Output of a DFT surrogate for known or invented materials:

[ML-r²SCAN+U shifted to the HSE06 gap] BaO₂Zn (space group Cmcm, #63): refractive index n_c at 589 nm = 2.0
[ML-r²SCAN+U shifted to the HSE06 gap] Ba₇MnO₁₈Tl₆ (space group R-3, #148): refractive index n_c at 589 nm = 2.4
[ML-r²SCAN+rVV10 shifted to the HSE06 gap] AgCl₆InMg (space group P-31c, #163): refractive index n_c at 589 nm = 1.8
[ML-r²SCAN shifted to the HSE06 gap] CaCdAg4O4 (space group Pbcn): refractive index n_c at 589 nm = 2.6
[ML-r²SCAN+rVV10 shifted to the HSE06 gap] Mg2HgSe3 (space group P-4m2): refractive index n_c at 589 nm = 2.6
[ML-r²SCAN shifted to the HSE06 gap] O₃Sr₂Zn (space group C2/c, #15): refractive index n_c at 589 nm = 1.9
[ML-r²SCAN+rVV10 shifted to the HSE06 gap] ScTeBr (space group Pnma): refractive index n_c at 589 nm = 2.9
[ML-r²SCAN+rVV10 shifted to the HSE06 gap] FrK3Mn4O8F16 (space group P-421m): refractive index n_c at 589 nm = 1.7
[ML-r²SCAN+U shifted to the HSE06 gap] CuO₈PaW₂ (space group I-4m2, #119): refractive index n_c at 589 nm = 3.0
[ML-r²SCAN+U shifted to the HSE06 gap] Co₂O₄Ti (space group Imma, #74): refractive index n_c at 589 nm = 2.3
[ML-r²SCAN+rVV10 shifted to the HSE06 gap] Br₂FNbO (space group P-3, #147): refractive index n_c at 589 nm = 2.3
[ML-r²SCAN shifted to the HSE06 gap] AsIn₃Se₃ (space group Pmn2₁, #31): refractive index n_c at 589 nm = 3.1
[ML-r²SCAN+rVV10 shifted to the HSE06 gap] C₁₂H₆Bi₂O₄Sr (space group Pmn2₁, #31): refractive index n_c at 589 nm = 2.2
[ML-r²SCAN+U shifted to the HSE06 gap] F₁₁Hf₂KMo (space group C2/m, #12): refractive index n_c at 589 nm = 1.5
[ML-r²SCAN+rVV10 shifted to the HSE06 gap] ThSnBr6 (space group R-3): refractive index n_c at 589 nm = 2.2
[ML-r²SCAN+rVV10 shifted to the HSE06 gap] AgEuPS4 (space group P-3): refractive index n_c at 589 nm = 2.4
[ML-r²SCAN shifted to the HSE06 gap] Al₃O₂₀P₆Rb (space group C222₁, #20): refractive index n_c at 589 nm = 1.5
[ML-r²SCAN+U shifted to the HSE06 gap] Fe₃GaO₆ (space group Cmmm, #65): refractive index n_c at 589 nm = 2.4
[ML-r²SCAN+rVV10 shifted to the HSE06 gap] C₃H₂O₄ (space group P4₁2₁2, #92): refractive index n_c at 589 nm = 1.6
[ML-r²SCAN shifted to the HSE06 gap] BaBr₃CsF₆ (space group R-3, #148): refractive index n_c at 589 nm = 1.8
[ML-r²SCAN+U shifted to the HSE06 gap] FeO₄Sb (space group Cmmm, #65): refractive index n_c at 589 nm = 2.2
[ML-r²SCAN+rVV10 shifted to the HSE06 gap] Ge₄STe₃ (space group P4mm, #99): refractive index n_c at 589 nm = 5.0
[ML-r²SCAN shifted to the HSE06 gap] LaOSbZn (space group P2₁, #4): refractive index n_c at 589 nm = 3.6
[ML-r²SCAN shifted to the HSE06 gap] Br₃NaO₈ (space group P-4, #81): refractive index n_c at 589 nm = 1.8